Surrogate-model predictions for materials that may not exist.

Calculations on monolayer ZrSe2 on Pt3Sn(111) with ML-r2SCAN+rVV10 yield an unrelaxed interfacial cleavage energy of 0.99 J/m².
With ML-HSE06 hybrid DFT, we obtain for Hg2V9Y6B17 (P-6m2) a predicted E_g of 0.00 eV.
Calculations on the TaSrCsS4(001) surface (P21/m) with ML-r2SCAN+rVV10 yield an E_vac − E_VBM of 4.73 eV.
With ML-r2SCAN+rVV10, we obtain for Zn6TeSeS4 (Fdd2) (at 300 K) an isotopically pure lattice thermal conductivity of 11.5 W/m-K.